Machine-learning estimates, not calculations

1. TbHg (100) deposited on trigonal lanthanum oxide (011̄1): ML-predicted r²SCAN+rVV10 (remark: this method failed a lab check: work of separation) work of separation per unit area 1.52 J/m2
2. film of aluminum (111) on Si-terminated trimolybdenum silicide (110): ML-predicted r²SCAN+rVV10 (remark: this method has passed no lab check, and failed one on pairs that react) interface separation energy 2.55 J/m2
3. P63/mmc LiNbO2(0001) on P63mc ZnO(10-10): ML-predicted r²SCAN+rVV10 work of separation per unit area 1.55 J/m2
4. ruthenium diboride (100) deposited on lanthanum copper oxysulfide (101): ML-predicted r²SCAN+rVV10 (remark: this method failed a lab check: work of separation) work of separation per unit area 1.99 J/m2
5. P4/mmm CoPt(001) on Cmcm BaPdS2(010): ML-predicted r²SCAN+rVV10 (remark: this method failed a lab check: work of separation) work of separation per unit area 2.01 J/m2
6. zirconium disulfide (0001) deposited on tetragonal hafnium oxide (101): ML-predicted r²SCAN+rVV10 work of separation per unit area 0.48 J/m2
7. iron (110) deposited on ruthenium aluminide (100): ML-predicted r²SCAN+rVV10 work of separation per unit area 4.81 J/m2
8. palladium silicide (0001) deposited on 4H silicon carbide (0001)A: ML-predicted r²SCAN+rVV10 (remark: this method failed a lab check: work of separation) work of separation per unit area 4.12 J/m2
9. Fm-3m ScS(100) on Pnma NaMgF3(001): ML-predicted r²SCAN+rVV10 (remark: this method failed a lab check: work of separation) work of separation per unit area 0.62 J/m2
10. Ti₂AlC (0001) deposited on HfIr₃ (100): ML-predicted r²SCAN+rVV10 work of separation per unit area 6.25 J/m2
11. scandium(III) selenide (001) deposited on Bi₂Al₄O₉ (010): ML-predicted r²SCAN+rVV10 work of separation per unit area 0.43 J/m2
12. KYS₂ (101̄4) deposited on BaAgP (0001): ML-predicted r²SCAN+rVV10 work of separation per unit area 0.58 J/m2
13. cadmium (0001) deposited on MgAl₂Se₄ (0001): ML-predicted r²SCAN+rVV10 (remark: this method failed a lab check: work of separation) work of separation per unit area 0.29 J/m2
14. HfRu (100) deposited on rubidium calcium fluoride (100): ML-predicted r²SCAN+rVV10 (remark: this method failed a lab check: work of separation) work of separation per unit area 1.45 J/m2
15. titanium (0001) deposited on V₃Sn (100): ML-predicted r²SCAN+rVV10 work of separation per unit area 4.3 J/m2
16. tantalum nitride (112̄0) (P6̄m2) deposited on PtCoO₂ (0001): ML-predicted r²SCAN+rVV10 work of separation per unit area 5.86 J/m2